Machine-learning estimates, not calculations

rhombohedral LaAlO3 (R-3c), Hf on La's site next to Mo on La's site by estimated HSE06 → binding energy (positive if they attract) (Hf_La(+1) + Mo_La(-1) → Hf_La–Mo_La(0)) 0.41 eV
cubic BAs (F-43m), interstitial Be next to interstitial Na by ML-predicted HSE06 → binding energy (positive if they attract) (Be_i(0) + Na_i(+1) → Be_i–Na_i(+1)) 0.3 eV
diamond cubic Si (Fd-3m), O on Si's site next to Te on Si's site by ML-predicted HSE06 (remark: shallow levels aren't counted) → transition level below conduction band (+1/0) 0.31 eV
monoclinic HfO2 (P21/c), Li on Hf's site next to Sc on Hf's site by ML-predicted HSE06 → binding energy (positive if they attract) (Fermi level at the host's own trapped hole's level) 0.61 eV